Estimated by a model fitted to DFT

Task: estimate the surrogate HSE06 result for a Ba_{Hf}-Vac_{O} pair in ferroelectric orthorhombic HfO2 (remark: shallow levels aren't counted).
Answer: (0/-) acceptor level above the valence band 4.41 eV

Q: What does surrogate HSE06 give for Si on C's site next to interstitial Cr in 4H-SiC [P63mc]?
A: The binding energy (positive if bound) for Fermi level in the middle of the gap is 0.71 eV.

Q: What does surrogate HSE06 give for a Ga_{Si}-Mn_{Si} pair in β-Si3N4 [No. 176] (remark: shallow levels aren't counted)?
A: The (-/2-) double acceptor level below the conduction band is 3.04 eV.

Q: What does ML-predicted HSE06 give for a Hf_{Zr}-Co_{i} pair in monoclinic ZrO2 (remark: shallow levels aren't counted)?
A: The (0/-) acceptor level above the valence band is 4.81 eV.

Q: What does surrogate HSE06 give for a Be_{Mg}-Nb_{Mg} pair in periclase (MgO) (remark: shallow levels aren't counted)?
A: The (3+/2+) triple donor level below the conduction band is 3.86 eV.

Q: What does ML-estimated HSE06 give for a Sr_{Zr}-Cu_{i} pair in ordered Hf0.5Zr0.5O2 [No. 7] (an ordered alloy) (remark: shallow levels aren't counted)?
A: The (0/-) acceptor level above the valence band is 2.66 eV.

Q: What does ML-HSE06 give for C migration by the interstitial mechanism in GaP [F-43m] (zinc-blende, charge -2)?
A: The migration barrier is 1.22 eV.

Task: estimate the surrogate HSE06 result for migration of the Co interstitial in α-quartz GeO2 [No. 152] (triply positive).
Answer: migration barrier 0.44 eV

Q: What does ML-estimated HSE06 give for a Ti_{W}-Ti_{W} pair in 2H-WSe2 [No. 194]?
A: The binding energy (positive if bound) for neutral defects is 0.11 eV.

Q: What does estimated HSE06 give for a Vac_{N}-F_{i} pair in hexagonal BN?
A: The binding energy (positive if bound) for Vac_{N}⁺ + F_{i}⁻ ⇌ (Vac_{N}-F_{i})⁰ is 3.56 eV.

Task: estimate the ML-predicted HSE06 result for a Sc_{Ga}-W_{Zn} pair in InGaZnO4 [No. 10] (an ordered alloy).
Answer: binding energy (positive if bound) for Fermi level at the valence band maximum 0 eV

Q: What does estimated HSE06 give for F on O's site next to Sb on Sr's site in tetragonal SrTiO3 [I4/mcm]?
A: The binding energy (positive if bound) for F_{O}⁺ + Sb_{Sr}⁺ ⇌ (F_{O}-Sb_{Sr})²⁺ is 0.04 eV.

Q: What does surrogate r2SCAN give for vacancy-mediated Sc diffusion on the Ni sublattice in fluorite-type NiSi2 [No. 225]?
A: The migration barrier is 3.39 eV.

Task: estimate the ML-estimated HSE06 result for Nb on Si's site next to interstitial C in alpha-quartz SiO2 [P3221] (remark: shallow levels aren't counted).
Answer: (2-/3-) triple acceptor level above the valence band 7.56 eV

Task: estimate the ML-r2SCAN result for migration of the W interstitial in bulk 2H-MoS2 [No. 194] (singly positive).
Answer: migration barrier 1.29 eV

Task: estimate the ML-predicted HSE06 result for a vacancy of Al next to interstitial Be in alpha-Al2O3 [R-3c].
Answer: binding energy (positive if bound) for Vac_{Al}⁻ + Be_{i}²⁺ ⇌ (Vac_{Al}-Be_{i})⁺ 3.06 eV